Output of a DFT surrogate for materials that may not exist (not first-principles results)

formula & symmetry & case & functional & remark & result \\
\hline
Co2ScTe & Fm-3m & - & ML-HSE & - & predicted band gap 0.00 eV \\
rhombohedral ScTi$_2$Cu$_6$ & R$\bar{3}$m, #166 & - & ML-r²SCAN & - & modulus of rigidity 52 GPa \\
a-Si$_{94}$N$_6$ (2.368 g/cm3) & - & - & ML-r²SCAN+rVV10 & a learned potential made the glass & Young's modulus 122 GPa \\
Rb9GeBr3NF7 & Cm & - & ML-r²SCAN+rVV10 & - & formation energy per atom -2.35 eV/atom \\
Zn(0001) on MgO(110) (rock salt structure) & - & - & ML-r²SCAN+rVV10 with HSE06 band edges & - & Schottky barrier height for electrons 2.81 eV \\
a-Zr$_{0.6}$Al$_{0.27}$B$_{0.08}$Hf$_{0.05}$O$_{0.73}$N$_{0.73}$ & - & - & ML-r²SCAN & a learned potential made the glass & zero-frequency dielectric constant 22.3 \\
amorphous Si60Ta23Sc17 oxide & - & - & ML-r²SCAN & a learned potential made the glass & per-atom formation energy -3.03 eV/atom \\
tetragonal Al$_6$Pt$_5$Ge$_6$ & I4/mmm, #139 & - & ML-r²SCAN & - & predicted band gap 0.00 eV \\
orthorhombic Bi$_5$CoFe$_4$S$_{15}$ & Pbcm, #57 & - & ML-r²SCAN+U & - & modulus of rigidity 26.1 GPa \\
monoclinic Ca$_2$RhIrO$_6$(10$\bar{1}$) & C2/m, #12 & - & ML-r²SCAN & - & vacuum work function 4.99 eV \\
monoclinic Al$_2$GaAsO$_6$ & P2$_1$/c, #14 & - & ML-HSE & - & predicted band gap 4.67 eV \\
Ti dissolved in Cu at 600 K & - & - & ML-r²SCAN & - & free energy of grain boundary segregation -0.44 eV \\
cubic TiSi(100) & P2$_1$3, #198 & - & ML-r²SCAN & - & vacuum work function 4.17 eV \\
orthorhombic KLiV$_2$S$_6$ & Fdd2, #43 & - & ML-r²SCAN+rVV10 & - & predicted band gap 1.16 eV \\
monoclinic Ca$_2$CuPd & P2$_1$/m, #11 & - & ML-r²SCAN & - & intrinsic resistivity at 300 K 9.3 micro-ohm cm \\
Ag2InGaO4 & P-3m1 & Si on Ga's site & ML-HSE & further charges may be stable & (+/0) charge transition level above the VBM 1.69 eV \\
amorphous 92.5SiO$_2$-3.8Sc$_2$O$_3$-3.8Y$_2$O$_3$ (mol%) & - & - & ML-r²SCAN & a learned potential made the glass & predicted band gap E$_g$ including band-tail states 4.81 eV \\
orthorhombic Gd$_3$N(001) & Immm, #71 & - & ML-r²SCAN+rVV10 & - & vacuum work function 3.12 eV \\
film of tetragonal InGaAs$_2$(100) [zincblende (110)] on cubic SiC$_2$N$_4$(100) & - & - & ML-r²SCAN+rVV10 with HSE06 band edges & - & valence band offset ΔE$_v$ (positive if lower in SiC$_2$N$_4$) 1.90 eV \\
PbHfO$_3$/La$_{0.5}$Bi$_{0.5}$InO$_3$ heterostructure on NdScO$_3$(001) & - & - & an ML model of a dielectric-dependent hybrid+SOC & this method failed a lab check & valence band offset ΔE$_v$ (positive if lower in La$_{0.5}$Bi$_{0.5}$InO$_3$) 0.13 eV \\
monoclinic ordered Ge$_{0.1}$Sn$_{0.9}$O$_2$ & C2/m, #12 & - & ML-r²SCAN & - & static dielectric constant κ 12.1 \\
monoclinic InHf$_3$N$_5$(10$\bar{3}$) & P2$_1$/m, #11 & - & ML-r²SCAN+rVV10 & - & ionization energy 4.82 eV \\
orthorhombic Li$_8$Tl$_3$ & Pbam, #55 & - & ML-r²SCAN & - & intrinsic resistivity at 300 K 25.7 micro-ohm cm \\
rhombohedral PdCoO$_2$(0001) contact to tetragonal SnO$_2$(100) & - & - & ML-r²SCAN+rVV10 with HSE06 band edges & this method failed a lab check & Schottky barrier height for electrons 0.15 eV \\